Estimated by a model fitted to DFT

Mo(110) on HfSi(111) (FeB structure) was studied in ML-estimated r²SCAN+rVV10 (remark: this method has passed no lab check, and failed one on pairs that react), where its ideal work of separation (W_sep) equals 4.31 J m⁻².